formula & symmetry & case & functional & remark & result \\
\hline
a-ITZO (In:Sn:Zn = 61:25:14) & - & - & ML-r²SCAN+rVV10 & a learned potential made the glass & formation energy -1.75 eV/atom \\
AgCu3F9 & P2_1/m & (001) surface & ML-r2SCAN & - & work function 7.10 eV \\
Al2O11Si4 & P-1 & Te on the O site (TeO) & ML-r²SCAN+rVV10 with HSE06 band edges & further charges may be stable & transition level above valence band (0/-1) 5.21 eV \\
Sn0.09375Ge0.90625/Ge0.84375Si0.15625 heterostructure grown on Ge(110) & - & - & ML-HSE06 + SOC & this method failed a lab check & electron barrier from the first layer into the second 0.13 eV \\